{"formula": "CsSiS3", "sg": "P-1", "xc": "ML-DD-r2SCANH with spin-orbit coupling", "predicted electronic band gap [eV]": 4.68}
{"formula": "HgCdO2(11-1) [C2/m]/CuInSe2(110) [I-42d] interface", "xc": "ML-r2SCAN+rVV10 with HSE06 band edges", "valence band step from CuInSe2 to HgCdO2 [eV]": -1.25}
{"formula": "Zn2PAt", "sg": "I-42d", "case": "(110) face, from the bulk band edges", "xc": "ML-HSE06", "valence band maximum below the vacuum level [eV]": 5.72}
{"formula": "HfW2 contact on N-terminated diamond(100)", "xc": "ML-r2SCAN with HSE06 band edges", "remark": "this method failed a lab check", "electron barrier height [eV]": 3.47}
{"formula": "GeS2", "sg": "P2_1/c", "case": "point defect Sb(Ge)", "xc": "ML-r2SCAN+rVV10 with HSE06 band edges", "remark": "further charges may be stable", "(+/0) thermodynamic transition level above the valence band edge [eV]": 1.70}
{"formula": "In2CdSe2S2", "sg": "R-3m", "xc": "ML-r2SCAN+D4", "enthalpy of formation [eV atom⁻¹]": -0.70}
{"formula": "NiVSi2O7", "sg": "P1", "xc": "ML-r2SCAN", "static k value": 10.8}
{"formula": "YMnSn2", "sg": "C2/m", "xc": "ML-r2SCAN", "plasma frequency ωp [eV]": 2.35}
{"formula": "U3HfN4", "sg": "P2/c", "xc": "ML-r2SCAN", "shear modulus μ [GPa]": 105}
{"formula": "MgRhSb", "sg": "Pnma", "case": "(103) face", "xc": "ML-r2SCAN", "work function Φ [eV]": 4.14}
{"formula": "ScAgSe11S3", "sg": "Pmna", "xc": "ML-HSE06", "high-frequency dielectric constant": 6.34}
{"formula": "Rb2Ba4Ti2O9", "sg": "I4/m", "case": "point defect v(Ti)", "xc": "ML-HSE06", "remark": "further charges may be stable", "(0/-) thermodynamic transition level above the valence band edge [eV]": 2.21}